Rough figures, taken from calculations and perturbed at random.

What does approximate r2SCAN (VASP, relaxed) give for the ΔΦ_Bn of a-Ti₀.₅₀Si₀.₅₀/Si contact sample 11 with interstitial Se in the film (site 1, neighbors: 2 Ti, 4 Si)? -0.05 eV.
We consider Hf on In's site next to Si on Ga's site in InGaZnO4 (P2/m, an ordered alloy), for which the approximate HSE06 binding energy of the complex (neutral defects, positive if bound) is about 0.28 eV.
Estimated change in band lineup (Al₀.₂₅Ga₀.₇₅N minus GaN) for Al- or Ga-site Mn at the Al₀.₂₅Ga₀.₇₅N-on-GaN(0001) interface (2.85×10¹⁴ per cm²) (approximate r2SCAN): about 0.1 eV.
[approximate HSE06] The metastable trap depth E_c − E_t (0/1-) for a lithium-for-zinc substitution next to the oxygen vacancy in zinc(II) oxide (ZnO) is 0.50 eV.
The approximate r2SCAN+rVV10 with HSE06 band edges data give the ΔE_c (Bi₂Te₃ relative to PbI₂) for a Bi₂Te₃/PbI₂ heterobilayer as about -0.6 eV.
With approximate HSE06 + spin-orbit coupling, the ΔE_v (In₀.₆₈₇₅Al₀.₃₁₂₅As relative to In₀.₉₃₇₅Ga₀.₀₆₂₅As₀.₄₃₇₅P₀.₅₆₂₅) for the junction between Al₀.₃₁₂₅In₀.₆₈₇₅As and In₀.₉₃₇₅Ga₀.₀₆₂₅As₀.₄₃₇₅P₀.₅₆₂₅, (001) orientation, at the in-plane lattice constant of InP is about 0.1 eV.
Next is diffusion of interstitial iron in ordered zinc-blende SiGe (F4̄3m, No. 216, +1 charge state, unpaired electrons: 3) (remark: The search reached its limit of time before it had tried every likely hop, so a lower path is likelier than usual), where approximate r2SCAN puts the barrier to long-range migration in three dimensions at 0.05 eV.
Estimated ΔE (substituting for Ge in Si₀.₅Ge₀.₅ atomic layer 2, relative to the main interface site) for the Si₀.₅Ge₀.₅/Si(111) heterojunction with Tl on an interfacial Ge or Si site (1.95×10¹⁴ per cm²) (remark: the alloy is an ordered stand-in) (approximate HSE06): about 0.04 eV.
The table lists the approximate r2SCAN segregation energy from bulk Si₀.₅Ge₀.₅ for the Si₀.₅Ge₀.₅/Si(001) heterojunction with Bi on an interfacial Ge or Si site (0.84×10¹⁴ per cm²) (remark: the alloy is an ordered stand-in) as about -0.03 eV.
What does approximate r2SCAN+rVV10 with HSE06 band edges give for the ΔE_c (Ba₂NF relative to CaF₂) of CaF₂(111) (Fm3̄m) covered by Ba₂NF(0001) (R3̄m)? about -0.57 eV.
Based on approximate HSE06, the binding energy of the complex (n-type limit, E_F = E_c, positive if bound) for Fe on Ga's site next to Mg on Ga's site in β-Ga2O3 (C2/m) is estimated at about -0.21 eV.
We consider Ag migration by the vacancy mechanism in Ir (Fm-3m, fcc, on Ir's site, paired with a vacancy of Ir), for which the approximate r2SCAN energy of vacancy formation is 2.12 eV.
Checked the approximate HSE06 binding energy of the complex (neutral defects, positive if bound) for an oxygen-for-nitrogen substitution next to an yttrium-for-aluminum substitution in aluminum nitride (AlN) and got 0.9 eV.
Question: For a LaOCl/InSe heterobilayer (remark: this method failed a lab check: barrier for holes), what is the ΔE_v (InSe relative to LaOCl) in approximate r2SCAN+rVV10 with HSE06 band edges? Answer: about 1.6 eV.
Approximate r2SCAN W_sep (unrelaxed) for largely disordered CaOs on amorphous HfO2 (remark: a learned potential made the glass): about 3.5 J/m².
For reference, the approximate r2SCAN segregation energy from bulk Al₀.₂₅Ga₀.₇₅As for Al- or Ga-site Si at the Al₀.₂₅Ga₀.₇₅As-on-GaAs(001) interface (1.56×10¹⁴ per cm²) is about 0.01 eV.
As for an arsenic-for-nitrogen substitution next to a manganese-for-gallium substitution in gallium(III) nitride (GaN), the trap level E_t − E_v (1+/0) with approximate r2SCAN comes out at 0.54 eV.
For the binding energy of the complex (p-type limit, E_F = E_v, positive if bound) of a selenium–tungsten divacancy in 2H-tungsten diselenide (P6₃/mmc, No. 194), approximate HSE06 yields 2.53 eV.
